Surrogate-model predictions

surrogate hybrid DFT (HSE06) run on m-HfO2, Fe on the Hf site next to Al on the Hf site (remark: shallow levels aren't counted) finished: transition level above valence band (0/-1) = 1.14 eV